ML-r2SCAN predicts that LaAl₂Te₂PdF₂ (space group No. 166) has a reflectance (550 nm) of 28.5 %.

ML-r2SCAN gives CaCr₄Se₈ (space group No. 216) a reflectance (550 nm) of 27.6 %.

ML-r2SCAN predicts that NaPrTaCu₄W (space group No. 216) has a reflectance (550 nm) of 55.2 %.

ML-r2SCAN gives BaAg₂Cu₁₀ (space group No. 69) a reflectance (550 nm) of 61.0 %.

ML-r2SCAN gives Pt₃Pd₃Fe (space group No. 44) a reflectance (550 nm) of 68.3 %.

ML-r2SCAN predicts that Ca₂MgP₈Pd₃W (space group No. 115) has a reflectance (550 nm) of 42.9 %.

ML-r2SCAN predicts that La₆NbSr₅ (space group No. 65) has a reflectance (550 nm) of 59.9 %.

ML-r2SCAN predicts that LaEuBaF (space group No. 129) has a reflectance (550 nm) of 50.5 %.

ML-r2SCAN predicts that LaCo₂Al₂B (space group No. 147) has a reflectance (550 nm) of 45.4 %.

ML-r2SCAN predicts that YPt₂AlGe (space group No. 129) has a reflectance (550 nm) of 45.3 %.

ML-r2SCAN gives La8RhMo2Sb (space group P2/m) a reflectance (550 nm) of 53.1 %.

ML-r2SCAN gives ordered Hf₀.₅Ti₁.₅Sn (space group No. 99) a reflectance (550 nm) of 51.3 %.

ML-r2SCAN predicts that Ba₂Cu₃AgAs₄ (space group No. 156) has a reflectance (550 nm) of 28.8 %.

ML-r2SCAN predicts that CaSi₅Ga₂ (space group No. 71) has a reflectance (550 nm) of 52.9 %.

ML-r2SCAN gives Sr₃Hf₂TaS₆ (space group No. 2) a reflectance (550 nm) of 35.0 %.

ML-r2SCAN gives Au₂InSb (space group No. 187) a reflectance (550 nm) of 72.8 %.